a-Ga0.7Sr0.3O1.65/SiGe interface / ML-r2SCAN with hybrid band edges (remark: a learned potential made the glass; this method failed a lab check) / conduction-band offset ΔE_c (Ga0.7Sr0.3O1.65 relative to SiGe) 0.54 eV
amorphous Hf0.8Mg0.2O1.8 on InGaAs2 / ML-r2SCAN with hybrid band edges (remark: a learned potential made the glass; this method failed a lab check) / conduction-band offset ΔE_c (Hf0.8Mg0.2O1.8 relative to InGaAs2) 2.94 eV
a-Zr0.8Sm0.2O2/Ge interface / ML-r2SCAN with hybrid band edges (remark: a learned potential made the glass; this method failed a lab check; 4f levels left out) / conduction-band offset ΔE_c (Zr0.8Sm0.2O2 relative to Ge) 2.26 eV
amorphous Hf0.8Y0.2O1.9 on Ge / ML-r2SCAN with hybrid band edges (remark: a learned potential made the glass; this method failed a lab check) / conduction-band offset ΔE_c (Hf0.8Y0.2O1.9 relative to Ge) 2.72 eV
a-La0.8Al0.2O1.29N0.14/GaN interface / ML-r2SCAN with hybrid band edges (remark: a learned potential made the glass; this method failed a lab check) / conduction-band offset ΔE_c (La0.8Al0.2O1.29N0.14 relative to GaN) 1.53 eV
amorphous BeO on In2AsP / ML-r2SCAN with hybrid band edges (remark: a learned potential made the glass; this method failed a lab check) / conduction-band offset ΔE_c (BeO relative to In2AsP) 4.43 eV
amorphous Ti0.8Si0.2O2 on In2AsP / ML-r2SCAN with hybrid band edges (remark: a learned potential made the glass; this method failed a lab check) / conduction-band offset ΔE_c (Ti0.8Si0.2O2 relative to In2AsP) 1.90 eV
amorphous Zr0.9Si0.1O2 on InSb / ML-r2SCAN with hybrid band edges (remark: a learned potential made the glass; this method failed a lab check) / conduction-band offset ΔE_c (Zr0.9Si0.1O2 relative to InSb) 2.84 eV
amorphous Mn1O0.86N0.1 on SiGe / ML-r2SCAN with hybrid band edges (remark: a learned potential made the glass; this method failed a lab check) / conduction-band offset ΔE_c (Mn1O0.86N0.1 relative to SiGe) 0.77 eV
a-Si0.7B0.3O1.85/MoSe2 monolayer interface / ML-r2SCAN with hybrid band edges (remark: a learned potential made the glass; this method failed a lab check) / conduction-band offset ΔE_c (Si0.7B0.3O1.85 relative to MoSe2) 2.94 eV
amorphous Ca0.9Dy0.1O1.05 on Ge / ML-r2SCAN with hybrid band edges (remark: a learned potential made the glass; this method failed a lab check; 4f levels left out) / conduction-band offset ΔE_c (Ca0.9Dy0.1O1.05 relative to Ge) 2.07 eV
a-ZrO1.22N0.52/WS2 monolayer interface / ML-r2SCAN with hybrid band edges (remark: a learned potential made the glass; this method failed a lab check) / conduction-band offset ΔE_c (Zr1O1.22N0.52 relative to WS2) 1.11 eV
a-Ca0.8La0.2O1.1/InSb interface / ML-r2SCAN with hybrid band edges (remark: a learned potential made the glass; this method failed a lab check) / conduction-band offset ΔE_c (Ca0.8La0.2O1.1 relative to InSb) 2.74 eV
a-InTaO4/4H-SiC interface / ML-r2SCAN with hybrid band edges (remark: a learned potential made the glass; this method failed a lab check) / conduction-band offset ΔE_c (InTaO4 relative to 4H-SiC) -0.61 eV
a-Ta0.9La0.1O2.4/Si interface / ML-r2SCAN with hybrid band edges (remark: a learned potential made the glass; this method failed a lab check) / conduction-band offset ΔE_c (Ta0.9La0.1O2.4 relative to Si) 0.73 eV
a-LaO1.29N0.14/GaN interface / ML-r2SCAN with hybrid band edges (remark: a learned potential made the glass; this method failed a lab check) / conduction-band offset ΔE_c (La1O1.29N0.14 relative to GaN) 1.16 eV